Estimates for ideal, clean interfaces

1. A15 Nb3Au(100) on top of cubic NaCl(100): ML-r2SCAN+rVV10 (remark: this method failed a lab check: work of separation) work of separation 0.63 J/m²
2. Pm-3m LaPb3(110) on R-3m LiCoO2(0001): ML-r2SCAN+rVV10 (remark: this method failed a lab check: work of separation) work of separation 1.24 J/m²
3. face-centered cubic Ag(100) on top of tetragonal PdHg(110): ML-r2SCAN+rVV10 work of separation 2.04 J/m²
4. Fm-3m LaH2(111) on P-3m1 CaZn2P2(0001): ML-r2SCAN+rVV10 (remark: this method failed a lab check: work of separation) work of separation 1.76 J/m²
5. cubic AcH2(110) on top of α-Al(110): ML-r2SCAN+rVV10 work of separation 1.06 J/m²
6. tetragonal MoSi2(110) on top of tetragonal NbP(001): ML-r2SCAN+rVV10 work of separation 4.57 J/m²
7. tetragonal Ta4N5(100) on top of orthorhombic BiF3(010): ML-r2SCAN+rVV10 (remark: this method failed a lab check: work of separation) work of separation 2.02 J/m²
8. R-3m Bi4Se3(0001) on F-43m BeSe(100): ML-r2SCAN+rVV10 (remark: this method failed a lab check: work of separation) work of separation 0.34 J/m²